Estimates for ideal, clean interfaces

Ir(111)–lithium metasilicate-type Li<sub>2</sub>SiO<sub>3</sub>(100) interface by ML-r2SCAN+rVV10 (remark: this method failed a lab check: a work of adhesion's change between two substrates) => W<sub>sep</sub> 0.62 J/m^2
Ag(111)–orthorhombic perovskite-type YAlO<sub>3</sub>(001) interface by ML-r2SCAN+rVV10 (remark: this method failed a lab check: a work of adhesion's change between two substrates) => W<sub>sep</sub> 0.85 J/m^2